Values estimated by a neural network

When glassy Sc0.59Ta0.27Y0.14Ox is calculated with ML-r²SCAN with HSE06's shift (remark: a learned potential made the glass; this method failed a lab check), the predicted optical band gap (Tauc) is 5.05 eV.
When amorphous Ge51Sb10Y4Te35 is calculated with ML-r²SCAN with HSE06's shift (remark: a learned potential made the glass; this method failed a lab check), the predicted optical band gap (Tauc) is 0.40 eV.
We ran ML-r²SCAN with HSE06's shift on glassy Ga–Se–S (39 at.% Ga, 52 at.% Se and 9 at.% S) (remark: a learned potential made the glass; this method failed a lab check) and found that its predicted optical band gap (Tauc) is 1.88 eV.
When glassy Ge–Se–S (9 at.% Ge, 60 at.% Se and 31 at.% S) is calculated with ML-r²SCAN with HSE06's shift (remark: a learned potential made the glass; this method failed a lab check), the predicted optical band gap (Tauc) is 1.78 eV.
We ran ML-r²SCAN with HSE06's shift on amorphous In6S79Se15 (remark: a learned potential made the glass; this method failed a lab check) and found that its predicted optical band gap (Tauc) is 2.01 eV.
We ran ML-r²SCAN with HSE06's shift on amorphous As17Te49Se34 (remark: a learned potential made the glass; this method failed a lab check) and found that its predicted optical band gap (Tauc) is 0.77 eV.
We ran ML-r²SCAN with HSE06's shift on glassy Si-B-O-N (cation ratio Si:B = 81:19, N/(N+O) = 0.19) (remark: a learned potential made the glass; this method failed a lab check) and found that its predicted optical band gap (Tauc) is 5.84 eV.
We ran ML-r²SCAN with HSE06's shift on amorphous Ga79P21 oxynitride with 42% N (remark: a learned potential made the glass; this method failed a lab check) and found that its predicted optical band gap (Tauc) is 3.39 eV.
When amorphous Zr65Ge35 oxide is calculated with ML-r²SCAN with HSE06's shift (remark: a learned potential made the glass; this method failed a lab check), the predicted optical band gap (Tauc) is 5.16 eV.
We ran ML-r²SCAN with HSE06's shift on glassy Si0.56Al0.33Ta0.11Ox (remark: a learned potential made the glass; this method failed a lab check) and found that its predicted optical band gap (Tauc) is 5.50 eV.
When glassy Ge–Sb–Se (26 at.% Ge, 38 at.% Sb and 36 at.% Se) is calculated with ML-r²SCAN with HSE06's shift (remark: a learned potential made the glass; this method failed a lab check), the predicted optical band gap (Tauc) is 0.48 eV.
We ran ML-r²SCAN with HSE06's shift on amorphous Si96Ca4 oxynitride with 25% N (remark: a learned potential made the glass; this method failed a lab check) and found that its predicted optical band gap (Tauc) is 5.62 eV.
When glassy TaZrOx (Ta:Zr = 80:20) is calculated with ML-r²SCAN with HSE06's shift (remark: a learned potential made the glass; this method failed a lab check), the predicted optical band gap (Tauc) is 4.70 eV.
When glassy Si0.52La0.35Mg0.07K0.06Ox is calculated with ML-r²SCAN with HSE06's shift (remark: a learned potential made the glass; this method failed a lab check), the predicted optical band gap (Tauc) is 6.37 eV.
When glassy Ta0.65Hf0.27Si0.08Ox is calculated with ML-r²SCAN with HSE06's shift (remark: a learned potential made the glass; this method failed a lab check), the predicted optical band gap (Tauc) is 4.81 eV.
When glassy Zn0.59Al0.18Ga0.12W0.11Ox is calculated with ML-r²SCAN with HSE06's shift (remark: a learned potential made the glass; this method failed a lab check), the predicted optical band gap (Tauc) is 3.63 eV.